Estimates, from a fitted model

For each compound: ML-estimated band gap energy [electron volts]; ML-estimated electronic dielectric constant; ML-estimated bulk modulus K [GPa]; ML-estimated CTE [ppm/°C]
V₃Al₂BO₁₂: 3.16 3.4 67 6.1
CoCa₃Se₃SO₁₂: 3.64 3.0 51 15.7
Ga₆P: 0.94 17 59 14.8
Zn1.92S0.675O0.225N0.18: 1.66 7.1 76 15.3
Na₃.₃₃Li₀.₃₇NiTeO₆: 3.19 3.1 90 21.1
Ba₀.₀₄Ga₁.₉₆O₃: 4.91 3.6 180 6.4
TmIn2As3 [C2/c]: 0.69 12 64 9.4
CaZn₁.₅Mg₀.₅N₂: 2.17 5.8 120 11.6
CoB₂MoO₆: 2.41 4.0 160 8.0
CsH2I3O9: 4.11 3.5 24 30.7
Mg₂BaH₆N₄: 3.54 3.2 37 14.9
In8S7.16Te7.84: 1.26 10 33 14.4
ZnSi₀.₉₈Sn₀.₀₂O₃: 5.96 3.1 140 7.5
YbBa₂O₄: 3.07 4.0 90 12.1
Ge₀.₀₆P₀.₉₄Se [P2₁/c]: 2.12 7.0 16 21.3
Ru₃Ta₂K₄Cl₁₈: 1.82 3.4 16 28.2
Ru₂SnZn₂TiO₁₀: 1.42 5.9 170 7.8
Ba₀.₁Sr₀.₉TiO₃ [Pm3̄m]: 3.24 5.3 170 9.8
ZnP₁.₆Sb₀.₄: 1.51 10 63 7.7
Fe₂SrBa₃O₉ [C2/c]: 1.10 4.6 77 12.8
Sr₂Si₂CaS₆O: 4.10 4.2 51 12.4
Pr3Cl2O9: 5.47 3.3 70 24.6
AgLaBaTe₃ [Cmcm]: 1.68 7.7 35 15.0
K2In2SiS6: 3.26 4.3 22 16.9
HfBaSe₃: 1.36 8 62 12.7
FeSr₂SbSe₆: 0.76 9 39 14.0
Cs₃Si₇Sb₃Se₂₀: 2.07 6.3 19 18.0
Gd₀.₇₆Sm₀.₂₄ScO₃: 5.70 4.4 180 8.9
BiSbTe₀.₈S₀.₂Se₂: 0.34 27 42 15.2
Ag₅KTe₃: 0.60 10 36 27.7
Sn₂SbSe₂F₃: 1.90 6.6 26 20.3
Se₀.₄O₀.₆: 3.82 4.0 26 30.1